At the ML-r²SCAN level, Si2Cu3Sn2 in No. 12 shows a product of resistivity and electron mean free path along the most favourable axis of 12.8 ×10⁻¹⁶ Ω m².
At the ML-r²SCAN level, Al2PdMn6 in No. 83 shows a product of resistivity and electron mean free path along the most favourable axis of 14.9 ×10⁻¹⁶ Ω m².
According to ML-r²SCAN, Sr2Pd4Si3As in P-4m2 has a product of resistivity and electron mean free path along the most favourable axis of 11.0 ×10⁻¹⁶ Ω m².
According to ML-r²SCAN, Ir2Rh3Ca3 in No. 25 has a product of resistivity and electron mean free path along the most favourable axis of 10.2 ×10⁻¹⁶ Ω m².
At the ML-r²SCAN level, Cu3Pt2Ba8 in No. 12 shows a product of resistivity and electron mean free path along the most favourable axis of 38.3 ×10⁻¹⁶ Ω m².
At the ML-r²SCAN level, Ca8Ge5 in No. 12 shows a product of resistivity and electron mean free path along the most favourable axis of 44.2 ×10⁻¹⁶ Ω m².
According to ML-r²SCAN, Rh2PtFe12Ti3 in No. 65 has a product of resistivity and electron mean free path along the most favourable axis of 13.6 ×10⁻¹⁶ Ω m².
At the ML-r²SCAN level, AgPd9V2 in No. 123 shows a product of resistivity and electron mean free path along the most favourable axis of 11.4 ×10⁻¹⁶ Ω m².
At the ML-r²SCAN level, ordered Ba0.5Sr0.5Zn5 in No. 47 shows a product of resistivity and electron mean free path along the most favourable axis of 11.1 ×10⁻¹⁶ Ω m².
At the ML-r²SCAN level, IrZrMg14 in No. 156 shows a product of resistivity and electron mean free path along the most favourable axis of 18.8 ×10⁻¹⁶ Ω m².
At the ML-r²SCAN level, Al3Co2Pt in No. 123 shows a product of resistivity and electron mean free path along the most favourable axis of 12.0 ×10⁻¹⁶ Ω m².
At the ML-r²SCAN level, Au5Cu2Pt2 in No. 2 shows a product of resistivity and electron mean free path along the most favourable axis of 10.1 ×10⁻¹⁶ Ω m².